an ML model of a learned potential gives a-Te-Ge-Se-Sb (20 at.% Ge, 20 at.% Se and 14 at.% Sb, balance Te) a mass per unit volume of 5.2 g/cm³.
an ML model of a learned potential predicts that a-Se-Sb-Gd-Te (12 at.% Sb, 7 at.% Gd and 7 at.% Te, balance Se) has a mass per unit volume of 4.8 g/cm³.
an ML model of a learned potential predicts that amorphous aluminum lanthanum tantalum silicon oxide (La/(Al+La+Ta+Si) = 0.33, Ta/(Al+La+Ta+Si) = 0.29, Si/(Al+La+Ta+Si) = 0.04) has a mass per unit volume of 5.9 g/cm³.
an ML model of a learned potential predicts that a-AlSiTiON (18.5 at.% Al, 17.3 at.% Si, 1.9 at.% Ti, 54.9 at.% O and 7.5 at.% N) has a mass per unit volume of 2.7 g/cm³.
an ML model of a learned potential predicts that amorphous silicon scandium oxide (Sc/(Si+Sc) = 0.32) has a mass per unit volume of 2.6 g/cm³.
an ML model of a learned potential predicts that amorphous As96La4 oxide has a mass per unit volume of 3.7 g/cm³.
an ML model of a learned potential gives a-Sb-Te-Se-Ge (29 at.% Te, 22 at.% Se and 20 at.% Ge, balance Sb) a mass per unit volume of 5.5 g/cm³.
an ML model of a learned potential gives a-TaSiAlON (15.5 at.% Ta, 11.2 at.% Si, 7.1 at.% Al, 54.9 at.% O and 11.3 at.% N) a mass per unit volume of 5.0 g/cm³.